crystal; method; remark; result
melt-quenched amorphous Ga12Si6Te11Se71 (at.%); ML-HSE06; a learned potential made the glass; predicted bandgap without tail states 1.8 eV
Si (110) with a Ti2Ga3 overlayer; ML-r2SCAN with HSE06 band edges; this method failed a lab check; n-type SBH 0.4 eV
amorphous Fe71B25C4; ML-r²SCAN; a learned potential made the glass; gravimetric density 7.2 g/cm^3
Mo in Pd at 450 K; ML-r²SCAN; -; free energy of solute segregation to grain boundaries -0.2 eV